matlockite-type LaOBr(001)/Cu<sub>3</sub>Au(111) interface by ML-r2SCAN+rVV10 with HSE06 band edges => n-type SBH 1.72 eV
YVO4 (P21/c), (001) surface by ML-r²SCAN => ionization energy 7.85 eV